At the ML-PBEsol level, Cr18C13 (P21/m) shows a ρ(300 K) of 124 μΩ cm. At the ML-r2SCAN level, W3Ni4Pt2 (P42/m) shows a Drude plasma frequency of 3.0 eV.